## Cu2Cd3Sn (P-4m2, tetragonal)
ML-DFT-r2SCAN results
predicted Eg: 0.00 eV

## Ta3Ge2C2 (P-3m1, trigonal)
ML-DFT-r2SCAN results
predicted Eg: 0.00 eV

## CsTl3Sn4Te6 (R3, rhombohedral)
ML-r2SCAN+rVV10 results
predicted Eg: 0.73 eV

## TmCu7Rh2 (C2)
ML-DFT-r2SCAN results
remark: 4f levels left out
predicted Eg: 0.00 eV

## K3Ti8O17 (Cm, monoclinic)
ML-r2SCAN+U results
predicted Eg: 0.34 eV

## LaHfBi (I4/mmm, tetragonal)
ML-DFT-r2SCAN results
predicted Eg: 0.00 eV

## Sb2TeS2 (P-3c1, trigonal)
ML-r2SCAN+D4 results
predicted Eg: 0.83 eV

## K4PdO4 (I4/m, tetragonal)
ML-DFT-r2SCAN results
predicted Eg: 0.30 eV

## Si2Hg4Pd3Se14 (Imm2, orthorhombic)
ML-r2SCAN+rVV10 results
predicted Eg: 0.25 eV

## ZrPd2Zn3 (P4/mmm)
ML-DFT-r2SCAN results
predicted Eg: 0.00 eV

## Rb4PdSbCl12 (P4/mmm, tetragonal)
ML-r2SCAN+rVV10 results
predicted Eg: 0.00 eV

## bismuth tetroxide (I4/m, tetragonal)
ML-r2SCAN+U results
predicted Eg: 0.39 eV

## NiRhZnSn (F-43m)
ML-DFT-r2SCAN results
predicted Eg: 0.00 eV

## SrCu7O12 (Im-3)
ML-DFT-PBEsol results
predicted Eg: 0.00 eV

## BaIrTe2 (P-4, tetragonal)
ML-DFT-r2SCAN results
predicted Eg: 0.00 eV

## Ca2CdAg3As8 (I-42d, tetragonal)
ML-r2SCANh results
predicted Eg: 0.00 eV

## MgRhBi2 (P-3m1, trigonal)
ML-DFT-r2SCAN results
predicted Eg: 0.00 eV

## LiZnAsO4 (Pnma)
ML-r2SCAN+rVV10 results
predicted Eg: 3.47 eV

## In23OsAs7Te24Se (Cm, monoclinic)
ML-r2SCAN+rVV10 results
predicted Eg: 0.19 eV

## MgSc5In5Pd2 (P-4b2, tetragonal)
ML-DFT-r2SCAN results
predicted Eg: 0.00 eV

## NiSbO(PO4)2 (Pnma, orthorhombic)
ML-r2SCAN+U results
predicted Eg: 0.69 eV

## Ce3Y3AlCuPd (Immm, orthorhombic)
ML-DFT-r2SCAN results
predicted Eg: 0.00 eV

## CeAlBO5 (P21/c, monoclinic)
ML-DFT-r2SCAN results
predicted Eg: 1.75 eV

## Fe14CoP (Cmmm, orthorhombic)
ML-DFT-r2SCAN results
predicted Eg: 0.00 eV